Estimated by a model fitted to DFT

- Im-3m Mo(110) on Pm-3m TiRu(111): estimated r²SCAN+rVV10 work of separation 4.8 J/m²